## amorphous Al47Mg39La14 oxide
an ML model of a learned potential results
mass per unit volume: 3.59 g/cc